Estimated by a model fitted to DFT

compound & theory & remark & result \\
\hline
YPd$_3$ (111) covered by LuRh$_2$ (110) & ML-predicted r2SCAN+rVV10 & - & work of separation (WoS) 3.17 J m⁻² \\
Pm-3m TiTc(110) on I4/mcm CuAl2(211) & ML-predicted r2SCAN+rVV10 & - & work of separation (WoS) 3.95 J m⁻² \\
Ti$_5$Si$_3$ (10-10) covered by FeRh (110) & ML-predicted r2SCAN+rVV10 & - & work of separation (WoS) 4.36 J m⁻² \\
Mg(0001) on Al2O3(01−12) (corundum structure) & ML-predicted r2SCAN+rVV10 & this method failed a lab check: a work of adhesion's change between two substrates & interfacial cleavage energy 0.91 J m⁻² \\
Ti$_3$AlC (100) covered by TmIn$_3$ (100) & ML-predicted r2SCAN+rVV10 & - & work of separation (WoS) 2.61 J m⁻² \\
MnPd (001) covered by VNi$_3$ (101) & ML-predicted r2SCAN+rVV10 & - & work of separation (WoS) 4.44 J m⁻² \\
Au (111) covered by Ir (100) & ML-predicted r2SCAN+rVV10 & - & work of separation (WoS) 3.39 J m⁻² \\
K$_2$SiF$_6$ (111) covered by Co$_2$FeAl (100) & ML-predicted r2SCAN+rVV10 & this method failed a lab check: work of separation & work of separation (WoS) 0.26 J m⁻² \\
YGe$_3$ (010) covered by TiO (20-1) & ML-predicted r2SCAN+rVV10 & - & work of separation (WoS) 2.38 J m⁻² \\
I41/a SrMoO4(112) on I-42d SiO2(110) & ML-predicted r2SCAN+rVV10 & - & work of separation (WoS) 1.44 J m⁻² \\
R-3m B(01-12) on Fm-3m NaF(100) & ML-predicted r2SCAN+rVV10 & - & work of separation (WoS) 0.53 J m⁻² \\
Pm-3m TbHg(111) on Pmc21 AlGaN2(110) [wurtzite (10-10)] & ML-predicted r2SCAN+rVV10 & this method failed a lab check: work of separation & work of separation (WoS) 2.41 J m⁻² \\
Pb (001) coating on NiSi$_2$ (110) & ML-predicted r2SCAN+rVV10 & this method has passed no lab check, and failed one on pairs that react & interfacial cleavage energy 1.12 J m⁻² \\
Cd (0001) coating on ZrC (110) & ML-predicted r2SCAN+rVV10 & this method has passed no lab check, and failed one on pairs that react & interfacial cleavage energy 2.32 J m⁻² \\
SrSn (010) covered by Sb$_2$Te (0001) & ML-predicted r2SCAN+rVV10 & - & work of separation (WoS) 0.75 J m⁻² \\
Ho (10-10) covered by DyH$_2$ (110) & ML-predicted r2SCAN+rVV10 & - & work of separation (WoS) 1.64 J m⁻² \\